Rough figures, taken from calculations and perturbed at random

The first-neighbour pair formed by Cu at an interstitial site and S substituting for O in monoclinic HfO2 (P21/c) was studied in approximate HSE06 (remark: S_O–Cu_i(+7) may not be converged; the host may rearrange around S_O–Cu_i(+7); a level of S_O–Cu_i may be missing), where its energy released by the reaction S_O(+4) + Cu_i(+3) → S_O–Cu_i(+7) equals -1.63 eV.